Fm-3m NbC(100) on Cmcm Hf3AlN(010); ML-r2SCAN+rVV10; contact potential difference: -0.55 eV
hexagonal NbAu2(10-10) grown on β′-NbRu(111); ML-r2SCAN+rVV10; contact potential difference: -0.16 eV
P-3m1 Co2AlSi2(11-20) on Pm-3m ThRh3(110); ML-r2SCAN+rVV10; contact potential difference: 0.66 eV
cubic LaB6(111) grown on tetragonal CuAl2(211), lattice match 4; ML-r2SCAN+rVV10; contact potential difference: -0.58 eV